Learned estimates of DFT results (not calculations).

We ran ML-r²SCAN on Mg2CdZn2Se5 (space group I-4m2) and found that its highest figure of merit for piezoelectric energy harvesting is 0.5 GPa.

We ran ML-r²SCAN on CaB2C6 (space group #42) and found that its highest figure of merit for piezoelectric energy harvesting is 4.9 GPa.

When KLi2AsO4 (space group #31) is calculated with ML-r²SCAN, the highest figure of merit for piezoelectric energy harvesting is 4.3 GPa.

We ran ML-r²SCAN on ZnInON (space group #29) and found that its highest figure of merit for piezoelectric energy harvesting is 12.4 GPa.

When TbCrTeO6 (space group Pma2) is calculated with ML-r2SCAN+U and HSE06, the highest figure of merit for piezoelectric energy harvesting is 1.6 GPa.

We ran ML-r²SCAN on the holmium beryllium indium sulfide Ho3BeInS7 (space group #173) and found that its highest figure of merit for piezoelectric energy harvesting is 0.8 GPa.

We ran ML-r2SCAN+U and HSE06 on In2YCrO6 (space group R3) and found that its highest figure of merit for piezoelectric energy harvesting is 2.4 GPa.

We ran ML-r²SCAN on HoIO (space group #216) and found that its highest figure of merit for piezoelectric energy harvesting is 0.5 GPa.

When Ag4(SO4)Po (space group P213) is calculated with ML-r²SCAN, the highest figure of merit for piezoelectric energy harvesting is 0.0 GPa.

We ran ML-r²SCAN on Tm3HfCu3Se3S8 (space group #173) and found that its highest figure of merit for piezoelectric energy harvesting is 0.5 GPa.

We ran ML-r²SCAN on Cu4(SO4)Te (space group R3) and found that its highest figure of merit for piezoelectric energy harvesting is 1.2 GPa.

When Ga2SnTe (space group I-42d) is calculated with ML-r2SCAN+rVV10 and r2SCAN, the highest figure of merit for piezoelectric energy harvesting is 0.9 GPa.

We ran ML-r2SCAN and HSE06 on La4MnOSe6 (space group #186) and found that its highest figure of merit for piezoelectric energy harvesting is 1.4 GPa.

When NdLa15O24 (space group C2) is calculated with ML-r2SCAN and HSE06, the highest figure of merit for piezoelectric energy harvesting is 0.0 GPa.

We ran ML-r2SCAN and HSE06 on BaCoOSe (space group #186) and found that its highest figure of merit for piezoelectric energy harvesting is 0.8 GPa.

When TiIn7I6O6 (space group #6) is calculated with ML-r2SCAN+U and HSE06, the highest figure of merit for piezoelectric energy harvesting is 0.4 GPa.